Estimates, from a fitted model

Columns: ML-estimated high-frequency dielectric constant; ML-estimated bulk modulus [GPa]
KCr3Se5 is 9.0, 53
Al$_{0.46}$In$_{0.54}$N is 5.1, 165
Tl3Al3BeTeSe6 is 6.8, 27.4
PO$_2$ is 2.61, 25.5
Li$_{1.99}$Se$_{0.95}$S$_{0.05}$ is 4.06, 34.8
Ba2NaO5 is 3.10, 60
Tm$_3$Hg$_2$Br$_{13}$ is 3.73, 17.3
FeH3 is 7.4, 107
Al$_{0.9}$In$_{0.1}$N is 4.34, 193
Ir0.17Mn0.83O2 is 9.1, 229
Zn$_2$Sb$_2$O$_7$ is 3.88, 172
LiFeCl3 is 3.06, 25.4
antimony phosphide (R3m) is 28.3, 45.4
AlAsSSe3 (P1) is 6.0, 21.2
Na3Be2I3Cl4 is 2.89, 16.3
DyLuO$_3$ (Pnma) is 3.99, 162